Every entry in this file is a machine-learned estimate of what the listed functional would return, not a calculated or measured result. Some random noise has been added.

Within the ML-estimated r2SCAN meta-GGA approximation, the segregation energy (negative when the best interface site is more stable than a site inside the semiconductor) for a single zinc atom replacing Si at the interface of Si(001) with an overlayer of ZrGe (remark: an idealized interface) takes the value -2.11 eV.
Question: For an extra carbon atom between lattice sites sitting between the a-Lu₀.₈Ti₀.₂O₁.₆ film and the Si(001) surface (remark: an idealized interface; a learned potential made the glass), what is the dopant segregation energy (best interface site relative to the semiconductor interior, negative if the interface is preferred) in ML-estimated r2SCAN meta-GGA? Answer: -0.2 eV.
For the minimum segregation energy (interface minus semiconductor interior, at the most favourable site) of one copper atom in an interstitial position at the interface between ScB₂ (relaxed from COD 1510831) and Si(001) (remark: an idealized interface), ML-estimated r2SCAN meta-GGA yields -2.1 eV.
The ML-estimated r2SCAN meta-GGA value of the interface segregation energy for carbon at a site normally held by Si where NiAl meets Si(110) (remark: an idealized interface) is about -1.26 eV.
The predicted bulk-to-interface transfer energy (dopant energy at the best interface site minus that in the semiconductor) for tin occupying one Si site at the interface of Sc on Si(001) (remark: an idealized interface), using ML-estimated r2SCAN meta-GGA, is -0.6 eV.
Here the segregation energy (negative when the best interface site is more stable than a site inside the semiconductor) for the ZrOs (relaxed from COD 1523503)/Si(001) interface with interstitial tungsten (remark: an idealized interface) is given by ML-estimated r2SCAN meta-GGA as -2.00 eV.
In the case of one zinc atom in an interstitial position where Yb meets Ge(110) (remark: an idealized interface), the interface segregation energy from ML-estimated r2SCAN meta-GGA is about -2.57 eV.
The table lists the ML-estimated r2SCAN meta-GGA dopant segregation energy (positive if the dopant prefers the semiconductor interior to every interface site) for a single tantalum interstitial at the plane of contact between PdGe (MnP type) and Si(001) (remark: an idealized interface) as -2.25 eV.
Modelling interstitial nickel at the interface between RhIn and Si(001) (remark: an idealized interface) with ML-estimated r2SCAN meta-GGA, one finds that the segregation energy (dopant energy at the best interface site minus that inside the semiconductor) is -1.5 eV.
If you need the segregation energy (best interface site versus semiconductor bulk, negative values favour pile-up) for the Sb_Si substitutional defect at an interface site in the AgZn/Si(111) stack (remark: an idealized interface), ML-estimated r2SCAN meta-GGA gives -1.46 eV.
The predicted segregation energy per atom (most stable interface position minus a position inside the semiconductor) for the aluminum-on-Ge substitution at the interface of Ge(001) with an overlayer of Ru (remark: an idealized interface), using ML-estimated r2SCAN meta-GGA, is -1.2 eV.
The value we adopt for the ML-estimated r2SCAN meta-GGA interface segregation energy (lowest-energy interface site minus semiconductor bulk site) of the Sr/Si(001) interface with the vanadium interstitial (remark: an idealized interface) is -1.7 eV.
Turning to interstitial tungsten located at the Ge(001)/a-Tm₀.₉Zn₀.₁O₁.₄₅ boundary (remark: an idealized interface; a learned potential made the glass), the ML-estimated r2SCAN meta-GGA dopant segregation energy amounts to about -8.0 eV.
